Approximate values from a learned model

ML-r2SCAN with hybrid band edges run on MoTe₂ monolayer covered by a-TbO₀.₆N₀.₆ (remark: a learned potential made the glass; this method failed a lab check; 4f levels left out) finished: CBO (Tb₁O₀.₆N₀.₆ relative to MoTe₂) = 1.64 eV